Surrogate-model predictions

We ran ML-r2SCAN+rVV10 on P42/mnm CoF2(101) on F-43m GaN(111)B and found that its work of separation is 1.7 J/m^2. When cubic Mo₃Ga(111)/cubic Rb₂PtCl₆(111) is calculated with ML-r2SCAN+rVV10 (remark: this method failed a lab check: work of separation), the work of separation is 1.7 J/m^2. We ran ML-r2SCAN+rVV10 on Pm-3m HoTl(110) on C2/c Al2Ge2O7(11-1) (remark: this method failed a lab check: work of separation) and found that its work of separation is 1.7 J/m^2. We ran ML-r2SCAN+rVV10 on hexagonal V₂AlC(0001)/cubic ZrN(100) and found that its work of separation is 2.8 J/m^2. When P3121 IrGe4(0001) on P4/mmm FePt(101) is calculated with ML-r2SCAN+rVV10, the work of separation is 2.8 J/m^2. We ran ML-r2SCAN+rVV10 on I41/amd YSi2(103) on P3121 IrGe4(10-10) and found that its work of separation is 1.8 J/m^2. When cubic Co₂FeGa(100)/tetragonal FePt(100) is calculated with ML-r2SCAN+rVV10, the work of separation is 5.9 J/m^2. We ran ML-r2SCAN+rVV10 on cubic Rh(111)/hexagonal WN(0001) and found that its work of separation is 6.3 J/m^2. We ran ML-r2SCAN+rVV10 on cubic HoMg(100)/TiSi₂(010) [Cmcm] and found that its work of separation is 3.2 J/m^2. When orthorhombic CuSe₂(001)/hexagonal AlN(101̄0) is calculated with ML-r2SCAN+rVV10 (remark: this method failed a lab check: work of separation), the work of separation is 1.5 J/m^2. When R-3m CuGaO2(01-12) on R-3m B6As(10-11) is calculated with ML-r2SCAN+rVV10, the work of separation is 1.3 J/m^2. When cubic NbC(100)/hexagonal LaCu₂(0001) is calculated with ML-r2SCAN+rVV10, the work of separation is 2.2 J/m^2. We ran ML-r2SCAN+rVV10 on cubic CoSi₂(111)/cubic VTc(111) and found that its work of separation is 4.2 J/m^2. We ran ML-r2SCAN+rVV10 on rhombohedral KLaTe₂(0001)/orthorhombic Cs₂Se₃(110) and found that its work of separation is 0.4 J/m^2. We ran ML-r2SCAN+rVV10 on Pmmn Ag3Sn(001) on Pnnm NiSb2(010) and found that its work of separation is 1.2 J/m^2. We ran ML-r2SCAN+rVV10 on orthorhombic CuTe(001)/orthorhombic BaI₂(001) (remark: this method failed a lab check: work of separation) and found that its work of separation is 0.2 J/m^2.